Estimated by a model fitted to DFT

## Pm-3m HoTl(100) on P42/nmc HfO2(001)
ML-predicted r2SCAN+rVV10 results
remark: this method failed a lab check: work of separation
work of separation: 2.62 J/m²

## BaMoO$_3$(110) on a strontium pyroniobate (010) substrate
ML-predicted r2SCAN+rVV10 results
remark: this method failed a lab check: work of separation
work of separation: 1.11 J/m²

## Pm-3n Nb3Pt(100) on Fm-3m BaTe(100)
ML-predicted r2SCAN+rVV10 results
remark: this method failed a lab check: work of separation
work of separation: 1.75 J/m²

## Al$_3$Sc(111) in contact with B-terminated zirconium diboride (0001)
ML-predicted r2SCAN+rVV10 results
remark: this method has passed no lab check, and failed one on pairs that react
work of separation: 3.94 J/m²

## La$_3$TaO$_7$(001) on a cadmium telluride (110) substrate
ML-predicted r2SCAN+rVV10 results
work of separation: 0.54 J/m²

## Fd-3m Fe3O4(111) on Pnnm Pd2B(101)
ML-predicted r2SCAN+rVV10 results
work of separation: 2.01 J/m²

## I4/mmm In(001) on P63/mmc Zr3Al3C5(0001)
ML-predicted r2SCAN+rVV10 results
work of separation: 1.63 J/m²

## NbIr$_3$(110) on a rock-salt niobium nitride (100) substrate
ML-predicted r2SCAN+rVV10 results
work of separation: 3.59 J/m²

## vanadium nitride (100) on a lanthanum monosulfide (100) substrate
ML-predicted r2SCAN+rVV10 results
work of separation: 1.43 J/m²

## Im-3m V(110) on Fd-3m LuIr2(110)
ML-predicted r2SCAN+rVV10 results
work of separation: 5.43 J/m²

## AlTi$_4$N$_3$(0001) on a TaRu(101) substrate
ML-predicted r2SCAN+rVV10 results
work of separation: 4.9 J/m²

## CuPd(110) in contact with molybdenum monoboride (112)
ML-predicted r2SCAN+rVV10 results
remark: this method has passed no lab check, and failed one on pairs that react
work of separation: 3.87 J/m²

## β-Co(100) on a Bi$_2$GeO$_5$(110) substrate
ML-predicted r2SCAN+rVV10 results
remark: this method failed a lab check: work of separation
work of separation: 1.02 J/m²

## CoPt(101) on a Ti$_2$AlN(0001) substrate
ML-predicted r2SCAN+rVV10 results
work of separation: 5.47 J/m²

## zirconium monosilicide (010) on a bismuth selenide (0001) substrate
ML-predicted r2SCAN+rVV10 results
remark: this method failed a lab check: work of separation
work of separation: 0.4 J/m²

## barium orthotitanate (001) on an AlGaN$_2$(010) [wurtzite (10-10)] substrate
ML-predicted r2SCAN+rVV10 results
work of separation: 1.06 J/m²

## iridium(100) on an AgIn$_5$Se$_8$(001) substrate
ML-predicted r2SCAN+rVV10 results
remark: this method failed a lab check: work of separation
work of separation: 1.84 J/m²

## YZn(111) on a MgPd(111) substrate
ML-predicted r2SCAN+rVV10 results
work of separation: 3.21 J/m²

## P213 FeSi(110) on C2/m Ga4GeO8(001)
ML-predicted r2SCAN+rVV10 results
work of separation: 2.07 J/m²

## trichromium silicide (110) on a copper(111) substrate
ML-predicted r2SCAN+rVV10 results
work of separation: 3.86 J/m²

## magnesium(10$\bar{1}$0) on a BiGaO$_3$(100) substrate
ML-predicted r2SCAN+rVV10 results
remark: this method failed a lab check: work of separation
work of separation: 2.68 J/m²

## Pm-3m LaMg(110) on P-3m1 Er2O2Se(0001)
ML-predicted r2SCAN+rVV10 results
remark: this method failed a lab check: work of separation
work of separation: 1.54 J/m²

## Ti$_5$Te$_4$(110) on a cubic lanthanum(111) substrate
ML-predicted r2SCAN+rVV10 results
work of separation: 1.59 J/m²

## trimolybdenum silicide (110) on an InGaAs$_2$(100) [zincblende (110)] substrate
ML-predicted r2SCAN+rVV10 results
remark: this method failed a lab check: work of separation
work of separation: 3.28 J/m²